compound & symmetry & case & theory & remark & transition level above valence band (0/-1) [eV] \\
\hline
strontium calcium aluminum phosphide Sr₂CaAl₂P₄ & C2/m, #12 & magnesium on the aluminum site & ML-r2SCAN+rVV10 with HSE06 band edges & further charges may be stable & 0.1 \\
sodium neodymium selenide NaNdSe₂ & R-3m, #166 & magnesium on the neodymium site & ML-r2SCAN+rVV10 with HSE06 band edges & further charges may be stable; 4f levels left out & 0.4 \\
ZnIn2Se2S2 & P1 & F on S's site & ML-DD-RSH-CAM & further charges may be stable & 2.2 \\
GeSnSe₃ & C2/m, #12 & selenium on the tin site & ML-HSE06 & further charges may be stable & 0.5 \\
weberite Ca₂Sb₂O₇ & - & vanadium on the calcium site & ML-HSE06 & further charges may be stable & 3.9 \\
AgInUSe3 & Cmcm & Ag on U's site & ML-r2SCAN with HSE06 band edges & further charges may be stable & 0.3 \\
MgZrGeO5 & P-1 & Al on Ge's site & ML-r2SCAN with HSE06 band edges & further charges may be stable & 1.3 \\
barium calcium telluride BaCaTe₄ & P4/nbm, #125 & arsenic on the tellurium site & ML-r2SCAN+rVV10 with HSE06 band edges & further charges may be stable & 0.0 \\
chalcopyrite MgSnSb₂ & - & zinc on the antimony site & ML-r2SCAN+rVV10 with HSE06 band edges & further charges may be stable & 0.4 \\
Li₂CdSiTe₄ & I-4, #82 & vacancy on the tellurium sublattice & ML-r2SCAN+rVV10 with HSE06 band edges & further charges may be stable & 2.0 \\
Ge3SnO8 & I-42m & O vacancy & ML-r2SCAN with HSE06 band edges & further charges may be stable & 3.9 \\
Cd₂SiGeAsP₃ & P-1, #2 & vacancy on the phosphorus sublattice & ML-DD-RSH-CAM & further charges may be stable & 0.8 \\